Surrogate-model predictions

Formula, Space group, Case, Method, Result
monoclinic zirconium dioxide, "P21/c, monoclinic", Cu–Ge complex (Cu_i–Ge_Zr), ML-HSE06 hybrid DFT, "E_b (Ge_Zr^{0} + Cu_i^{2+} -> (Ge_Zr-Cu_i)^{2+}, positive if bound) 0.63 eV"
monoclinic HfO2, P21/c, Fe on Hf's site next to P on O's site, surrogate HSE06 hybrid DFT, "E_b (neutral defects, positive if bound) 3.08 eV"
4H-silicon carbide, "P63mc, hexagonal", In–Cl complex (InSi–ClC), ML-predicted HSE06 hybrid DFT, "E_b (Cl_C^{0} + In_Si^{-} -> (Cl_C-In_Si)^{-}, positive if bound) 0.89 eV"